Machine-learning estimates for real and hypothetical materials (not simulated directly)

ML-r2SCAN with HSE06 band edges run on CrB/O-terminated diamond(111) interface (remark: this method failed a lab check) finished: n-type Schottky barrier = 2.97 eV
ML-r2SCAN with HSE06 band edges run on Mo3Si on 6H-SiC(0001) (remark: this method failed a lab check) finished: n-type Schottky barrier = 0.94 eV
ML-r2SCAN with HSE06 band edges run on Ca2N/H-terminated diamond(110) interface (remark: this method failed a lab check) finished: n-type Schottky barrier = 4.05 eV
ML-r2SCAN with HSE06 band edges run on La2Ni3 on Ge(110) (remark: this method failed a lab check) finished: n-type Schottky barrier = 0.64 eV
ML-r2SCAN with HSE06 band edges run on HfSi2/O-terminated diamond(111) interface (remark: this method failed a lab check) finished: n-type Schottky barrier = 3.14 eV
ML-r2SCAN with HSE06 band edges run on V3Rh/SiGe(001) interface (remark: this method failed a lab check) finished: n-type Schottky barrier = 0.68 eV
ML-r2SCAN with HSE06 band edges run on AuCu on ZnO(0001) (remark: this method failed a lab check) finished: n-type Schottky barrier = 0.19 eV
ML-r2SCAN with HSE06 band edges run on TiAl2 on ZnSe(001) (remark: this method failed a lab check) finished: n-type Schottky barrier = 0.90 eV
ML-r2SCAN with HSE06 band edges run on YPd3/c-BN(110) interface (remark: this method failed a lab check) finished: n-type Schottky barrier = 2.48 eV
ML-r2SCAN with HSE06 band edges run on Ga on SiGe(110) (remark: this method failed a lab check) finished: n-type Schottky barrier = 0.89 eV
ML-r2SCAN with HSE06 band edges run on Ba/GaN(10-10) interface (remark: this method failed a lab check) finished: n-type Schottky barrier = 0.92 eV
ML-r2SCAN with HSE06 band edges run on YB12/3C-SiC(001) interface (remark: this method failed a lab check) finished: n-type Schottky barrier = 0.48 eV
ML-r2SCAN with HSE06 band edges run on RuB2 on 6H-SiC(0001) (remark: this method failed a lab check) finished: n-type Schottky barrier = 1.32 eV
ML-r2SCAN with HSE06 band edges run on AuCu/β-Ga2O3(100) interface (remark: this method failed a lab check) finished: n-type Schottky barrier = 0.75 eV
ML-r2SCAN with HSE06 band edges run on TiAl2 on AlGaN2(000-1) (remark: this method failed a lab check) finished: n-type Schottky barrier = 1.28 eV
ML-r2SCAN with HSE06 band edges run on PtCoO2/Si(001) interface, with Al segregation (remark: this method failed a lab check) finished: n-type Schottky barrier = 0.42 eV
ML-r2SCAN with HSE06 band edges run on V2C/ZnO(10-10) interface (remark: this method failed a lab check) finished: n-type Schottky barrier = -0.11 eV
ML-r2SCAN with HSE06 band edges run on YZn/Si(111) interface, with O segregation (remark: this method failed a lab check) finished: n-type Schottky barrier = 0.30 eV
ML-r2SCAN with HSE06 band edges run on ScCu2Ga/AlP(001) interface (remark: this method failed a lab check) finished: n-type Schottky barrier = 0.31 eV
ML-r2SCAN with HSE06 band edges run on LaIr5/β-Ga2O3(100) interface (remark: this method failed a lab check) finished: n-type Schottky barrier = 0.36 eV
ML-r2SCAN with HSE06 band edges run on ScSn2/AlAs(001) interface (remark: this method failed a lab check) finished: n-type Schottky barrier = 0.46 eV
ML-r2SCAN with HSE06 band edges run on Sc2Pt on Ga2AsP(001) (remark: this method failed a lab check) finished: n-type Schottky barrier = 0.75 eV
ML-r2SCAN with HSE06 band edges run on Sr/β-Ga2O3(-201) interface (remark: this method failed a lab check) finished: n-type Schottky barrier = -0.32 eV
ML-r2SCAN with HSE06 band edges run on YRh2/Si(001) interface (remark: this method failed a lab check) finished: n-type Schottky barrier = 0.46 eV